At the ML-r2SCAN level, Mo2CuInN (space group P4/mmm, No. 123) shows an elastic constant (C13) of 136 GPa.
At the ML-r2SCAN level, HfZrOsSn2 (space group C2/c, No. 15) shows a permittivity at 633 nm (ε2) of 20.2.
At the ML-r2SCAN level, Sc4SnC2Bi (space group P-6m2, No. 187) shows an interband ε2 (1 eV) of 21.3.
At the ML-r2SCAN level, Ca2AgGa2 (space group P6_3/mmc, No. 194) shows an elastic constant (C13) of 29 GPa.